ML-DFT (r2SCAN) predicts that amorphous Mo$_{23}$Ni$_{55}$Zr$_{22}$ (remark: a learned potential made the glass; the modulus is about 15% above a fully relaxed glass's) has an E of 123 GPa.
ML-r2SCAN+U predicts that orthorhombic AsMnO$_{5}$Zn (space group Pnma) has a predicted band-gap energy of 1.16 eV.
ML-r2SCAN+rVV10 gives monoclinic Cs$_{2}$PbSe$_{4}$Zn$_{2}$ (space group P2/m) an average electron effective mass of 0.40 mₑ.
ML-r2SCAN+rVV10 gives amorphous Ge$_{30}$S$_{54}$Sb$_{16}$ (remark: a learned potential made the glass) a formation energy per atom of -0.18 eV atom⁻¹.
ML-DFT (r2SCAN) gives monoclinic BFe$_{3}$Zn$_{3}$ (space group Pm) a rigidity modulus of 58 GPa.
ML-DFT (r2SCAN) gives monoclinic O$_{6}$Si$_{2}$Sn (space group C2/c) (remark: without LO-TO splitting) an ω$_{max}$(Γ) of 1112 cm⁻¹.
ML-DFT (r2SCAN) gives Sr7NiRu8F48 (space group P1) a predicted band-gap energy of 0.45 eV.
ML-DFT (r2SCAN) predicts that monoclinic AsNiSn (010) (space group P2$_{1}$/c) has an E$_{vac}$ − E$_{F}$ of 4.62 eV.
ML-r2SCAN with HSE06 band edges predicts that Bi on AlN(000-1) (remark: this method failed a lab check) has an electron Schottky barrier of 3.38 eV.
ML-hybrid DFT (HSE06) gives La3Ga3B2Rh2 (space group C2/m) a predicted band-gap energy of 0.00 eV.
ML-DFT (r2SCAN) predicts that cubic Be$_{2}$FeTi (space group Fm$\bar{3}$m) has a rigidity modulus of 72 GPa.
ML-RPBE predicts that tetragonal C$_{4}$TaZr$_{4}$ (001) (space group I4/m) has a RPBE adsorption energy of N of -2.82 eV.
ML-r2SCAN+rVV10 gives a neutral Bi vacancy in BiSr3 (space group R-3m) (Bi-rich) a defect formation enthalpy ΔH$_{f}$ of 3.44 eV.
ML-DFT (r2SCAN) predicts that amorphous Mg$_{0.66}$Si$_{0.13}$Ta$_{0.12}$Al$_{0.09}$O$_{1.355}$ (remark: a learned potential made the glass) has a predicted band gap including tail states of 3.99 eV.
ML-r2SCAN+rVV10 predicts that amorphous Fe55Ti25Ta20 oxide (remark: a learned potential made the glass) has an E of 101 GPa.
ML-DFT (r2SCAN) gives the Cu host with Tl solute at T = 900 K a free energy of solute segregation to grain boundaries of -0.72 eV.
ML-DFT (r2SCAN) predicts that orthorhombic Ca$_{3}$GeNi$_{3}$ (space group Cmcm) has a rigidity modulus of 29.8 GPa.
ML-DFT (r2SCAN) gives rhombohedral Ca$_{2}$CuNaS$_{3}$ (space group R3m) a hole effective mass m$_{p}$* of 1.43 mₑ.
ML-r2SCAN+rVV10 with HSE06 band edges predicts that the La$_{2}$SiO$_{5}$(100)/Cr$_{2}$O$_{3}$(0001) interface has a VBM of the film relative to the substrate of -0.86 eV.
ML-DFT (r2SCAN) predicts that Sr2Sc2Se5 (space group P1) has a heat of formation of -2.10 eV atom⁻¹.
ML-r2SCAN+rVV10 with HSE06 band edges predicts that MoP$_{2}$(010) on top of CuAlS$_{2}$(101) (remark: this method failed a lab check) has an electron Schottky barrier of 1.76 eV.
ML-r2SCAN+rVV10 predicts that rhombohedral I$_{2}$SnSr$_{2}$Te$_{2}$ (space group R$\bar{3}$m) has a bulk modulus of 21.2 GPa.
ML-r2SCAN+rVV10 predicts that Cu$_{3}$Sn(100) deposited on hexagonal Co(0001), coincidence cell 4 (remark: this method failed a lab check) has a work of separation W$_{sep}$ of 3.29 J m⁻².
ML-HSE06 with spin-orbit coupling where it matters, averaged at 300 K, over all directions predicts that orthorhombic AuSTl (space group Cmce) has a ⟨m$_{h}$*⟩ (HSE06) of 0.41 mₑ.